Estimated by a model fitted to DFT

formula  method  remark  ideal work of separation (W_sep) [J/m²]
tetragonal WSi₂(001) on a trigonal BaMg₂As₂(101̄1) substrate  ML-estimated r²SCAN+rVV10  this method failed a lab check: work of separation  1
tetragonal ZnSiAs₂(110) on an ilmenite-type CaSnO₃(101̄4) substrate  ML-estimated r²SCAN+rVV10  -  1.5
tetragonal HfH₂(101) on a tetragonal ZrS(001) substrate  ML-estimated r²SCAN+rVV10  -  1
Fm-3m ThGe(100) on Pm-3m YZn(100)  ML-estimated r²SCAN+rVV10  -  2.1
bcc Ta(110) on a hexagonal Hf₅Si₃(0001) substrate  ML-estimated r²SCAN+rVV10  -  4.2
tetragonal YSi₂(001) on a cubic Laves phase PrPt₂(111) substrate  ML-estimated r²SCAN+rVV10  -  3.2
tetragonal FePt(001) on an orthorhombic PtSi(101) substrate  ML-estimated r²SCAN+rVV10  -  3.7
TaN(101̄1) [P6̄m2] on a TiSi₂(001) [Cmcm] substrate  ML-estimated r²SCAN+rVV10  -  3.6